Estimates, from a fitted model

For each compound: ML-estimated hardness [GPa]; ML-estimated θ_D [K]
Ti0.92Cr0.08 [Im-3m] 2.32, 330
CrFeCo 3.13, 460
TbVB4 [Pbam] 21.5, 810
Ni0.69Zn0.31 3.55, 400
Al2HoSi2 [I4/mmm] 4.53, 380
SrLuAgSe3 1.71, 210
Cr0.63Fe0.37 7.1, 530
Fe21Si4 5.5, 440